Predictions of a model fitted to DFT for possibly hypothetical materials:

(01-12)-oriented Li4Mn3O8 surface (R32, #155) by ML-r²SCAN+U => ionisation energy 5.77 eV
Ga15Ag10Pd4Au2 (P4/mmm, #123) by ML-r2SCAN => incompressibility 105 GPa
amorphous Si60Sn16Al14Ga10 oxide by ML-r²SCAN+rVV10 (remark: a learned potential made the glass) => gravimetric density 3.17 g cm⁻³
BaAl4As3PSe (P2/c, #13) by ML-r2SCAN => predicted E_gap 1.27 eV
Li12Cd3W6Cl2O26 (P1, #1) by ML-r2SCAN => hole effective mass 11.9 mₑ
C7H12GaBCl6N2 (P21, #4) by ML-HSE06 => predicted E_gap 5.29 eV
(0 1 0)-oriented WRe6Al5 surface (Cmmm, #65) by ML-RPBE => RPBE adsorption energy of H -0.52 eV
Mg4HfZn5 (P4/mmm, #123) by ML-PBEsol => shear modulus 34.5 GPa